Machine-learning estimates, not calculations

P-3m1 HfTe2(0001) on I4/mcm Ta5Si3(110) / surrogate r²SCAN+rVV10 / work of separation: 1.6 J/m²
Sr$_3$GeO (100) covered by LiZnP (110) / surrogate r²SCAN+rVV10 / work of separation: 1 J/m²
P63/mmc Mg(10-10) on Fm-3m ErSb(100) / surrogate r²SCAN+rVV10 / work of separation: 1.1 J/m²
Mg$_2$NF (001) covered by ErAs (100) / surrogate r²SCAN+rVV10 (remark: this method failed a lab check: work of separation) / work of separation: 1.4 J/m²
IrGe$_4$ (10$\bar{1}$1) covered by TaB (010) / surrogate r²SCAN+rVV10 / work of separation: 3.9 J/m²
P63/mmc Ru(10-10) on Pnma PdSi(101) / surrogate r²SCAN+rVV10 / work of separation: 3.9 J/m²
CoSi (111) covered by Pd$_2$Si (10$\bar{1}$0) / surrogate r²SCAN+rVV10 / work of separation: 3.8 J/m²
Li$_2$CeP$_2$ (0001) covered by AlB2-type YSi$_2$ (10$\bar{1}$1) / surrogate r²SCAN+rVV10 (remark: this method failed a lab check: work of separation) / work of separation: 0.7 J/m²